Estimates for ideal, clean interfaces

RuAl(110) on TiSi2(111) (C54 structure) was studied in ML-predicted r²SCAN+rVV10 (remark: this method has passed no lab check, and failed one on pairs that react), where its work of separation equals 3.63 J/m².
trimolybdenum silicide (111) covered by copper(111) was studied in ML-predicted r²SCAN+rVV10, where its work of separation equals 3.45 J/m².
Within ML-predicted r²SCAN+rVV10, YGe3(001) covered by Ru5Si3(010) is found to have a work of separation of 3.05 J/m².
Within ML-predicted r²SCAN+rVV10, Im-3m W(111) on Pm-3m NdCd(110) is found to have a work of separation of 3.27 J/m².
nickel arsenide (10-10) covered by gold(100) was studied in ML-predicted r²SCAN+rVV10, where its work of separation equals 1.82 J/m².
Within ML-predicted r²SCAN+rVV10, lead bromide (001) covered by hexagonal molybdenum ditelluride (0001) is found to have a work of separation of 0.25 J/m².
Within ML-predicted r²SCAN+rVV10, a film of iron(110) on ditungsten carbide (101) (remark: this method has passed no lab check, and failed one on pairs that react) is found to have a work of separation of 4.69 J/m².
Within ML-predicted r²SCAN+rVV10, Pnma PtGe(011) on R-3m NaLuS2(10-14) (remark: this method failed a lab check: work of separation) is found to have a work of separation of 0.68 J/m².
Within ML-predicted r²SCAN+rVV10, a film of cerium(001) on niobium pentoxide (100) (remark: this method failed a lab check: a work of adhesion's change between two substrates) is found to have a work of separation of 2.48 J/m².
pentavanadium trisilicide (101) covered by magnesium(10-10) was studied in ML-predicted r²SCAN+rVV10, where its work of separation equals 2.38 J/m².
Within ML-predicted r²SCAN+rVV10, bismuth niobate (010) covered by gallium fluoride (0001) is found to have a work of separation of 0.76 J/m².
magnesium silicon arsenide (110) covered by tantalum hemicarbide (0001) was studied in ML-predicted r²SCAN+rVV10 (remark: this method failed a lab check: work of separation), where its work of separation equals 2.99 J/m².
Within ML-predicted r²SCAN+rVV10, bismuth ferrite (11-20) covered by BaMg2Sb2(10-11) is found to have a work of separation of 1.3 J/m².
Al(001) on W-ended W2B(001) (CuAl2 structure) was studied in ML-predicted r²SCAN+rVV10 (remark: this method has passed no lab check, and failed one on pairs that react), where its work of separation equals 4.45 J/m².
Within ML-predicted r²SCAN+rVV10, thorium(110) covered by Ni2In3(01-11) is found to have a work of separation of 2.49 J/m².
cesium oxide (0001) covered by trimolybdenum silicide (100) was studied in ML-predicted r²SCAN+rVV10 (remark: this method failed a lab check: work of separation), where its work of separation equals 0.71 J/m².
molybdenum disilicide (001) covered by Nb2B3(010) was studied in ML-predicted r²SCAN+rVV10, where its work of separation equals 4.67 J/m².
Within ML-predicted r²SCAN+rVV10, barium magnesium tungstate (100) covered by VFeSb(100) is found to have a work of separation of 2 J/m².
Within ML-predicted r²SCAN+rVV10, trititanium aluminide (0001) covered by LaPt2(111) is found to have a work of separation of 3.39 J/m².
Within ML-predicted r²SCAN+rVV10, P63/mmc Re(10-10) on I4/mcm Ta2Ni(101) is found to have a work of separation of 5.45 J/m².
Within ML-predicted r²SCAN+rVV10, vanadium aluminum carbide (10-10) covered by CoPt(001) is found to have a work of separation of 3.22 J/m².
Within ML-predicted r²SCAN+rVV10, Gd3NbO7(010) covered by SrZnF4(001) is found to have a work of separation of 1.43 J/m².
zinc oxide (10-10) covered by PdCoO2(01-15) was studied in ML-predicted r²SCAN+rVV10 (remark: this method failed a lab check: work of separation), where its work of separation equals 1.61 J/m².
tin dioxide (110) covered by tungsten monoboride (001) was studied in ML-predicted r²SCAN+rVV10 (remark: this method failed a lab check: work of separation), where its work of separation equals 1.54 J/m².